Calculated results with some random noise added

{"compound": "C", "space_group": "No. 227", "system": "pair made of an As substitutional and a Sn substitutional (As_C–Sn_C)", "method": "approximate hybrid DFT (HSE06)", "remark": "As_C–Sn_C(0) may not be converged", "pair binding energy (neutral defects, > 0 is attractive) [eV]": -2.1}
{"compound": "MgO", "space_group": "No. 225", "system": "pair made of F at the O position and F at the O position (F_O–F_O)", "method": "approximate hybrid DFT (HSE06)", "pair binding energy ((F_O-F_O)^0 formed from F_O^+1 + F_O^+1 + 2 e⁻, > 0 is attractive) [eV]": 1.13}